Estimated by a model fitted to DFT

When cubic ZnSe(110)/tetragonal MgSiAs2(001) is calculated with surrogate r2SCAN+rVV10, the work of separation is 0.78 J/m^2.
When orthorhombic AgCuS(110)/spinel Co3O4(100) is calculated with surrogate r2SCAN+rVV10, the work of separation is 1.68 J/m^2.